NbLi$_{3}$Te$_{4}$ in Imm2 was studied in ML-DFT (r2SCAN), where its highest transverse thin-film piezoelectric coefficient e$_{31}$,f equals 0.189 C/m². Na$_{3}$CoC$_{2}$O$_{6}$Cl in Fd-3 was studied in ML-r2SCAN+U+rVV10 shifted to the HSE06 gap, where its ideal solar cell efficiency η (thickness L = 0.5 μm, direct absorption) equals 0.0 %. Within ML-DFT (r2SCAN), SnMgN$_{2}$ in Pna2$_{1}$ is found to have a max. piezo charge constant d (shear mode) of 10.5 pC/N. Within ML-DFT (r2SCAN), In$_{2}$Pd$_{4}$ScY in P-6m2 is found to have a minimum plasma frequency of 3.88 eV. InSnSiN3 in R3m was studied in ML-r2SCAN+rVV10, where its estimated minimum vertical band gap in the presence of SOC equals 1.90 eV. C$_{33}$H$_{34}$PtLiN$_{2}$O$_{6}$ in P1 was studied in ML-r2SCAN + SOC, where its valence-band spin splitting equals 3.25 meV. C$_{6}$H$_{18}$Br$_{4}$N$_{2}$In in P2$_{1}$/c was studied in ML-r2SCAN+rVV10, where its estimated band gap including spin-orbit coupling equals 3.66 eV. Tl$_{3}$Rb$_{4}$K$_{4}$H$_{3}$F$_{12}$ in C2/m was studied in ML-DFT (r2SCAN), where its splitting between the lowest and second-lowest conduction bands equals 0.32 eV. Y$_{3}$Al$_{10}$Si$_{2}$Ag$_{3}$Te$_{12}$S$_{2}$ in R3 was studied in ML-r2SCAN+rVV10 shifted to the HSE06 gap, where its refractive index perpendicular to the c axis at 589 nm equals 3.44. Within ML-r2SCAN+rVV10, a-B$_{89}$H$_{11}$ (2.168 g/cm3) (remark: a learned potential made the glass; the potential biases the coordination) is found to have an average coordination number Z of 6.1. SnHfN$_{2}$ in Pna2$_{1}$ was studied in ML-DFT (r2SCAN), where its largest piezoelectric energy harvesting (PEH) figure of merit equals 7.50 GPa. Within ML-DFT (r2SCAN), TiCr3Ge2 in P63/mmc is found to have an ε$_{2}$ at 1 eV excluding the intraband (Drude) term of 32.1.